| crystal | theory | remark | work of separation [J/m²] |
|---|---|---|---|
| Ni(001)/scheelite-structured CaMoO₄(112) interface | ML-r²SCAN+rVV10 | this method failed a lab check | 1.2 |
| Sr(001) on Sr-ended SrZrO3(101) (orthorhombic perovskite structure) | ML-r²SCAN+rVV10 | this method failed a lab check | 0.9 |
| Co(0001)/wurtzite-structured ZnO(10−10) interface | ML-r²SCAN+rVV10 | this method failed a lab check | 1.8 |
| La(001) on TaN-ended TaN(11−21) (ε-TaN structure) | ML-r²SCAN+rVV10 | this method failed a lab check | 2.7 |
| Fe(110) on HfO2(110) (polar orthorhombic hafnia structure) | ML-r²SCAN+rVV10 | this method failed a lab check | 2.0 |
| Na(110)/rock salt-structured KCl(001) interface | ML-r²SCAN+rVV10 | this method failed a lab check | 0.2 |
| Ag(001) on YOF(0001) (rhombohedral oxyfluoride structure) | ML-r²SCAN+rVV10 | this method failed a lab check | 0.4 |
| Mg(0001)/zircon-structured YVO₄(110) interface | ML-r²SCAN+rVV10 | this method failed a lab check | 0.9 |